Estimated by a model fitted to DFT

Si, F-Al pair (F_Si–Al_Si)
functional: ML-DFT-HSE06
remark: shallow levels aren't counted
(0/+) thermodynamic transition level above the valence band edge: 0.62 eV

HfSiO4 [I41/amd], Fe on Hf's site next to interstitial N
functional: ML-DFT-HSE06
remark: shallow levels aren't counted
(4-/3-) thermodynamic transition level above the valence band edge: 5.79 eV

baddeleyite-type HfO2, Te-P pair (Te_O–P_Hf)
functional: ML-DFT-HSE06
remark: shallow levels aren't counted
(3-/-) thermodynamic transition level above the valence band edge: 5.02 eV

monoclinic Ga2O3, Se-C pair (Se_O–C_O)
functional: ML-DFT-HSE06
remark: shallow levels aren't counted
(4+/6+) thermodynamic transition level above the valence band edge: 0.94 eV

wurtzite GaN [P63mc], Sn on Ga's site next to interstitial N
functional: estimated DFT-HSE06
remark: shallow levels aren't counted
(+/2+) thermodynamic transition level above the valence band edge: 1.15 eV

α-Al2O3 [R-3c, No. 167], Nb-Li pair (Nb_Al–Li_Al)
functional: surrogate DFT-HSE06
remark: shallow levels aren't counted
(0/+) thermodynamic transition level above the valence band edge: 0.68 eV

m-ZrO2, O-Cr pair (O_i–Cr_i)
functional: estimated DFT-HSE06
remark: shallow levels aren't counted
(+/3+) thermodynamic transition level above the valence band edge: 1.71 eV

ZnO, Fe-Na pair (Fe_i–Na_Zn)
functional: ML-predicted DFT-HSE06
remark: shallow levels aren't counted
(0/+) thermodynamic transition level above the valence band edge: 1.89 eV